ML estimates.

Task: estimate the ML-r2SCAN with HSE06's shift result for amorphous Pb73Zr19Nb8 oxide (remark: a learned potential made the glass; this method failed a lab check).
Answer: estimated Tauc-plot optical bandgap 2.89 eV

Task: estimate the ML-r2SCAN with HSE06's shift result for amorphous Sn8S92 (remark: a learned potential made the glass; this method failed a lab check).
Answer: estimated Tauc-plot optical bandgap 1.99 eV